ordered Mg$_{0.5}$Zn$_{0.5}$S in Pnma, zinc vacancy (Vac$_\text{Zn}$) diffusion, ion charge: 2, path: the easiest / ML-r2SCAN+rVV10 on a learned potential's paths / diffusion barrier 0.81 eV